Machine-learning estimates, not calculations

ML-predicted r2SCAN meta-GGA run on YOF (space group #166), Br interstitial migration, rhombohedral, charge state +1 finished: migration barrier = 1.1 eV
ML-estimated HSE06 hybrid DFT run on α-quartz SiO2 (space group P3221), Ga on Si's site next to Sc on Si's site finished: binding energy (positive if they attract) (Ga_Si(0) + Sc_Si(+1) → Ga_Si–Sc_Si(+1)) = 1.03 eV
ML-predicted HSE06 hybrid DFT run on ordered Hf0.5Zr0.5O2 (space group #7), Ca_{Zr}–B_{Hf} center, an ordered alloy finished: binding energy (positive if they attract) (B_Hf(-1) + Ca_Zr(0) → B_Hf–Ca_Zr(-1)) = 1.52 eV
ML-predicted HSE06 hybrid DFT run on zinc-blende AlAs, S_{As}–Mo_{Al} center (remark: shallow levels aren't counted) finished: transition level above valence band (0/-1) = 2.08 eV
ML-HSE06 hybrid DFT run on ZB GaAs, Mg_{Ga}–Cu_{Ga} center (remark: shallow levels aren't counted) finished: transition level above valence band (-2/-3) = 0.86 eV
ML-predicted HSE06 hybrid DFT run on rutile GeO2, K_{i}–Ga_{Ge} center finished: binding energy (positive if they attract) (Ga_Ge(-1) + K_i(+1) → Ga_Ge–K_i(0)) = 0.54 eV
ML-predicted HSE06 hybrid DFT run on corundum (Al2O3), Be_{Al}–As_{O} center (remark: shallow levels aren't counted) finished: transition level above valence band (+4/+2) = 1.61 eV
ML-predicted HSE06 hybrid DFT run on C (space group #227), Sc_{C}–Al_{C} center (remark: shallow levels aren't counted) finished: transition level below conduction band (-1/-2) = 0.22 eV
ML-predicted HSE06 hybrid DFT run on zinc-blende GaP (space group F-43m), Be on Ga's site next to a vacancy of Ga finished: binding energy (positive if they attract) (Fermi level at mid-gap) = -0.44 eV
ML-predicted HSE06 hybrid DFT run on zinc-blende InP (space group #216), V_{In}–Ag_{In} center finished: binding energy (positive if they attract) (between neutral defects) = 1.15 eV
estimated HSE06 hybrid DFT run on alpha-GaN, Be_{i}–Be_{i} center (remark: shallow levels aren't counted) finished: transition level above valence band (+2/+1) = 3.04 eV
surrogate HSE06 hybrid DFT run on ZnO (space group P63mc), Mo migration by the interstitial mechanism, wurtzite, charge +3 finished: migration barrier = 1.28 eV
ML-HSE06 hybrid DFT run on beta-Si3N4 (space group P63/m), Ga on Si's site next to interstitial Li (remark: shallow levels aren't counted) finished: transition level below conduction band (0/-2) = 0.58 eV
surrogate r2SCAN meta-GGA run on BN (space group #194), Co interstitial migration, hexagonal, charge state -1 finished: migration barrier = 0.22 eV
surrogate HSE06 hybrid DFT run on cubic Sc2O3, K_{Sc}–Ca_{Sc} center finished: binding energy (positive if they attract) (between neutral defects) = 0.87 eV
surrogate HSE06 hybrid DFT run on 4H-SiC (space group P63mc), As on Si's site next to Sb on Si's site (remark: shallow levels aren't counted) finished: transition level above valence band (+2/0) = 2.94 eV
surrogate HSE06 hybrid DFT run on beta-Ga2O3, Cl_{i}–Sn_{Ga} center (remark: shallow levels aren't counted) finished: transition level below conduction band (+1/0) = 1.18 eV
ML-HSE06 hybrid DFT run on monoclinic ZrO2 (space group #14), Cl_{i}–Ga_{Zr} center (remark: shallow levels aren't counted) finished: transition level above valence band (+2/+1) = 0.68 eV
ML-HSE06 hybrid DFT run on rock-salt MgO, Cr_{i}–V_{Mg} center (remark: shallow levels aren't counted) finished: transition level below conduction band (+2/+1) = 6.16 eV
ML-HSE06 hybrid DFT run on Si (space group #227), Se interstitial migration, diamond-cubic, charge state -2 finished: migration barrier = 1.12 eV
ML-estimated HSE06 hybrid DFT run on zinc-blende SiGe (space group F-43m), O on Ge's site next to P on Ge's site, an ordered alloy (remark: shallow levels aren't counted) finished: transition level above valence band (+2/+1) = 0 eV
ML-predicted r2SCAN meta-GGA run on InGaZnO4 (space group P2/m), W migration by the interstitial mechanism, ordered crystalline, charge +3 finished: migration barrier = 1.29 eV
ML-estimated HSE06 hybrid DFT run on cuprite Cu2O, W_{Cu}–Be_{Cu} center (remark: shallow levels aren't counted) finished: transition level above valence band (+1/0) = 1.29 eV
surrogate r2SCAN meta-GGA run on HfSiO4 (space group I41/amd), Se migration by the vacancy mechanism, zircon-type, on O's site, paired with a vacancy of O, charge 0 finished: migration barrier = 4.24 eV